Sr3Sn intermetallic [I-4m2, tetragonal] by ML-r2SCAN+rVV10 → Im ε_inter at ħω = 5 eV 3.28
Sr2Sn3Co [Cm] by ML-r2SCAN → Im ε_inter at ħω = 5 eV 5.93